# A fitted model's guesses (not calculations)

We ran ML-DFT (r2SCAN) on Zr6Mg2C7 (space group Pmma, No. 51) and found that its shear modulus is 120 GPa.
When GaInTeSe4 (space group Cc, No. 9) is calculated with ML-hybrid DFT (HSE06), the estimated band gap is 1.87 eV.
When InZnP (space group F-43m, No. 216) is calculated with ML-r2SCAN+rVV10, the energy of formation is -0.05 eV per atom.
When Sc6Si10O29 (space group P-1, No. 2) is calculated with ML-DFT (r2SCAN), the hole mass is 10.4 m_e.
We ran ML-r2SCAN+rVV10 on Hf3Mg2 (space group P-3m1, No. 164) and found that its bulk modulus is 70 GPa.
When an a-Sm0.7B0.3O1.5/InGaAs2 stack is calculated with ML-r2SCAN with hybrid band edges (remark: a learned potential made the glass; this method failed a lab check; 4f levels left out), the electron barrier is 3.02 eV.
When (Sb12H14N2)Cl2 (space group P-1) is calculated with ML-r2SCAN+rVV10, the mean electron mass is 0.46 electron masses.
When V2ScK2CsO8(0001) (space group P-3m1, No. 164) is calculated with ML-DFT (r2SCAN), the ionization potential is 6.02 eV.
When a-(SiO2)0.524(La2O3)0.19(ZrO2)0.286 is calculated with ML-r2SCAN with HSE06's shift (remark: a learned potential made the glass; this method failed a lab check), the estimated Tauc gap is 5.77 eV.
We ran ML-r2SCAN with HSE06 band edges on a germanium atom occupying a protactinium lattice site in FePaSb (space group F-43m, No. 216) (remark: further charges may be stable) and found that its transition level above valence band (0/-1) is 0.46 eV.
When Hg2SnCu7BSeO8 (space group C2/c, No. 15) is calculated with ML-DFT (r2SCAN), the electronic permittivity is 7.14.
When Ta4Co5Mn4Ti3 (space group R3m, No. 160) is calculated with ML-DFT (r2SCAN), the bulk modulus is 191 GPa.
When LaSc0.25Y0.75O3/BiSc0.25In0.75O3, strained to KNbO3 (001) is calculated with an ML model of a dielectric-dependent hybrid + SOC (remark: this method failed a lab check), the hole barrier from the first layer into the second is -0.91 eV.
We ran ML-HSE06 + SOC on InAs0.3125P0.6875/AlAs, strained to GaAs0.25Sb0.75 (001) (remark: this method failed a lab check) and found that its electron barrier from the first layer into the second is 0.48 eV.
When an a-Si0.8Zn0.2O1.8/Si stack is calculated with ML-r2SCAN with hybrid band edges (remark: a learned potential made the glass; this method failed a lab check), the electron barrier is 2.09 eV.
When β-Al0.25In0.25Ga1.5O3/β-Al0.75Ga1.25O3 on β-Ga2O3(001) is calculated with an ML model of a dielectric-dependent hybrid + SOC (remark: this method failed a lab check), the electron barrier from the first layer into the second is 0.62 eV.
We ran ML-r2SCAN+rVV10 on the Al(001)/scheelite-type BaWO4(101) interface (remark: this method failed a lab check) and found that its work of separation is 0.49 J/m².
We ran ML-r2SCAN+rVV10 on Ni3CuTi2P3 (space group P-6m2, No. 187) and found that its bulk modulus is 198 GPa.
When Th2Ga4Y (space group R-3m, No. 166) is calculated with ML-DFT (r2SCAN), the plasma frequency is 2.97 eV.
We ran ML-DFT (PBEsol) on Fe2ZrYGe2C (space group Cm, No. 8) and found that its resistivity at 300 K is 72 μΩ cm.
We ran ML-r2SCAN+rVV10 with HSE06 band edges on Re(0001) on InTaO4(−111) (wolframite structure) and found that its electron barrier is 1.92 eV.
When AlTeO3F (space group P2_1/c, No. 14) is calculated with ML-G0W0 with spin-orbit coupling, the estimated band gap is 6.20 eV.
When a strontium atom occupying a silver lattice site in AlAgSeS (space group Cc, No. 9) is calculated with ML-hybrid DFT (HSE06) (remark: further charges may be stable), the transition level above valence band (+1/0) is 2.67 eV.
When Os(0001) on TiN(110) (rock salt structure) is calculated with ML-r2SCAN+rVV10 (remark: this method failed a lab check), the work of separation is 4.02 J/m².